Neither calculated nor measured, every value below is a machine-learned model's estimate of what the named method would find. Some random noise has been added.

For the complex binding energy (sum of the two neutral formation energies minus that of the neutral pair) for Si (Fd-3m) containing an interstitial Hf atom and substitutional F as nearest neighbours, the ML-estimated HSE06 value is about 2.9 eV.
Evaluating the segregation energy per atom (most stable interface position minus a position inside the semiconductor) for the Sr/SiGe(001) heterointerface hosting a single Ta interstitial (remark: an idealized interface) with ML-estimated r2SCAN gives about -2.08 eV.
According to ML-estimated HSE06, the binding energy (separated minus paired, all defects neutral) for F occupying one Ge site as a nearest neighbour of a single O interstitial in germanium equals 1.70 eV.
ML-estimated r2SCAN+rVV10 predicts the work of separation (relaxed separated slabs minus the joined interface, per unit area, with the impurity on its preferred side) for Ga(010) on orthorhombic perovskite-type CaTiO3(001) with O at a coverage of 1.57 ML trapped beneath the film (remark: this method failed a lab check: a work of adhesion's change between two substrates) to be 1.6 J/m2.
The value we adopt for the ML-estimated HSE06 neutral-pair binding energy of interstitial Pt and Ag at a site normally held by Ge on neighbouring sites in germanium is 1.37 eV.
Checked the ML-estimated HSE06 incremental interstitial binding energy for the Na interstitial held at a vacancy with one Ga on neighbouring lattice sites in germanium (remark: all defects neutral) and got about 1.65 eV.
When In substituting for Ge located at the Ge(111)/TaSi2 boundary (remark: an idealized interface) is treated with ML-estimated r2SCAN, the best-site segregation energy is about -0.90 eV.
Modelling the Al interstitial in the first coordination shell of an extra Ni atom between lattice sites in polar orthorhombic HfO2 (remark: all defects neutral) with ML-estimated HSE06, one finds that the defect-defect binding energy is about -0.2 eV.
For Pt(111) bonded to B-ended rhenium diboride-type ReB2(0001) with 7.9e14 Cl atoms per square centimetre in between (remark: this method has passed no lab check, and failed one on pairs that react), the ML-estimated r2SCAN+rVV10 relaxed work of separation (cost per unit area of detaching the film, with the impurity on the more favourable face) is about 0.62 J/m².
For a system consisting of a vacancy with one Sn on neighbouring lattice sites in germanium after capturing an extra B atom between lattice sites, the ML-estimated HSE06 interstitial trapping energy (energy before capture minus energy after, neutral charge states throughout) is 5.5 eV.
The ML-estimated r2SCAN result for the segregation energy per atom (most stable interface position minus a position inside the semiconductor) of the Mn interstitial at the interface of Mo3Ge on Si(001) (remark: an idealized interface) is -2.4 eV.
For the O monovacancy immediately neighbouring substitutional Sc on the Ti site in tetragonal SrTiO3, the neutral-pair binding energy (positive when the pair is more stable than its separate neutral parts) expected from ML-estimated HSE06 is about 3.28 eV.
